A fitted model's guesses for materials that may not exist (not calculations).

Task: estimate the ML-r²SCAN result for a neutral C vacancy in Sc2V4Ge3C3 (C2/c) (C-rich).
Answer: formation energy 1.95 eV

Task: estimate the ML-r²SCAN result for the neutral B vacancy in CrNi₂B (Pnma, no. 62) (under boron-rich conditions).
Answer: formation energy 1.69 eV

Task: estimate the ML-r²SCAN result for the neutral Ba vacancy in BaMo₂O₅ (Pnma, no. 62) (under barium-rich conditions).
Answer: formation energy 5.83 eV

Task: estimate the ML-r2SCAN+rVV10 result for the neutral Co vacancy in Pr₂CoTe (Cmcm, no. 63) (under cobalt-rich conditions).
Answer: formation energy 0.57 eV

Task: estimate the ML-r²SCAN result for a neutral Pd vacancy in Pd7AgGe2 (I4/mmm) (Pd-rich).
Answer: formation energy 1.00 eV

Task: estimate the ML-r²SCAN result for the neutral N vacancy in NaTaN₂ (P6̄2m, no. 189) (under nitrogen-rich conditions).
Answer: formation energy 3.15 eV

Task: estimate the ML-DFT-LDA result for the neutral O vacancy in Sr₂AlNbO₆ (R3, no. 146) (under oxygen-rich conditions).
Answer: formation energy 6.47 eV

Task: estimate the ML-r2SCAN+U result for the neutral O vacancy in santarosaite (CuB₂O₄) (under oxygen-rich conditions).
Answer: formation energy 4.28 eV

Task: estimate the ML-r²SCAN result for the neutral Ga vacancy in BiGa₂O₆ (P4₂/mnm, no. 136) (under gallium-rich conditions).
Answer: formation energy 7.73 eV

Task: estimate the ML-r²SCAN result for the neutral Si vacancy in CaNi₂Si (P6₃/mmc, no. 194) (under silicon-rich conditions).
Answer: formation energy 3.61 eV

Q: What does ML-r²SCAN give for a neutral Ba vacancy in BaCa3O4 (Cmmm) (Ba-rich)?
A: The formation energy is 6.80 eV.

Task: estimate the ML-r²SCAN result for a neutral Co vacancy in RuCo6Al5 (Cmmm) (Co-rich).
Answer: formation energy 1.24 eV

Task: estimate the ML-r²SCAN result for a neutral Ba vacancy in BaPt5 (P6/mmm) (Ba-rich).
Answer: formation energy 5.16 eV

Task: estimate the ML-r²SCAN result for the neutral F vacancy in LiAg₄F₅ (I4, no. 79) (under fluorine-rich conditions).
Answer: formation energy 2.88 eV

Task: estimate the ML-r²SCAN result for the neutral Nb vacancy in Nb₄NiPdRh₆ (I4/mmm, no. 139) (under niobium-rich conditions).
Answer: formation energy 2.88 eV

Q: What does ML-r²SCAN give for a neutral S vacancy in Mg2InCr3S8 (R-3m) (S-rich)?
A: The formation energy is 3.41 eV.

Task: estimate the ML-r2SCAN+rVV10 result for the neutral In vacancy in CoInO₂ (R3̄m, no. 166) (under indium-rich conditions).
Answer: formation energy 1.35 eV

Task: estimate the ML-r²SCAN result for a neutral N vacancy in TiBN2 (Pca21) (N-rich).
Answer: formation energy 3.68 eV

Task: estimate the ML-r²SCAN result for the neutral Te vacancy in LiCu₃HfTe₄ (P4̄3m, no. 215) (under tellurium-rich conditions).
Answer: formation energy 3.88 eV

Task: estimate the ML-r²SCAN result for the neutral Fe vacancy in Ta₂MnFe₃ (P6₃/mmc, no. 194) (under iron-rich conditions).
Answer: formation energy 2.61 eV

Q: What does ML-r²SCAN give for the neutral Zn vacancy in La₅ZnN₄ (P6₃/mmc, no. 194) (under zinc-rich conditions)?
A: The formation energy is 0.69 eV.

Q: What does ML-r²SCAN give for a neutral Zr vacancy in ZrIn2 (I41/amd) (Zr-rich)?
A: The formation energy is 1.47 eV.

Task: estimate the ML-r2SCAN+rVV10 result for the neutral Cl vacancy in NbBrCl₃ (C2/m, no. 12) (under chlorine-rich conditions).
Answer: formation energy 2.89 eV

Task: estimate the ML-r²SCAN result for the neutral Ba vacancy in Ba₃Mg₄Au₄ (Immm, no. 71) (under barium-rich conditions).
Answer: formation energy 2.05 eV

Q: What does ML-r2SCAN+rVV10 give for the neutral O vacancy in KBaPdSbO₆ (F4̄3m, no. 216) (under oxygen-rich conditions)?
A: The formation energy is 1.37 eV.

Q: What does ML-r²SCAN give for the neutral Ga vacancy in ordered In₀.₁₂₅Ga₀.₈₇₅N (Cm, no. 8) (under gallium-rich conditions)?
A: The formation energy is 7.21 eV.

Task: estimate the ML-r²SCAN result for the neutral Co vacancy in Fe₃Co₄Ga (P4/mmm, no. 123) (under cobalt-rich conditions).
Answer: formation energy 1.74 eV

Task: estimate the ML-r²SCAN result for the neutral O vacancy in Al₃Zn₃Ga₂FeO₁₂ (P1̄, no. 2) (under oxygen-rich conditions).
Answer: formation energy 4.84 eV

Task: estimate the ML-r2SCAN+rVV10 result for the neutral Cs vacancy in Cs₂SrCaF₆ (P4/mmm, no. 123) (under cesium-rich conditions).
Answer: formation energy 7.66 eV

Q: What does ML-r²SCAN give for a neutral Pt vacancy in NbPtCo (F-43m) (Pt-rich)?
A: The formation energy is 3.16 eV.

Task: estimate the ML-r²SCAN result for the neutral Cr vacancy in Ba₃Sc₂Cr₂As₂O₅ (I4/mmm, no. 139) (under chromium-rich conditions).
Answer: formation energy 1.32 eV

Q: What does ML-r2SCAN+U give for the neutral O vacancy in Mg₂VO₄ (I4₁/amd, no. 141) (under oxygen-rich conditions)?
A: The formation energy is 5.59 eV.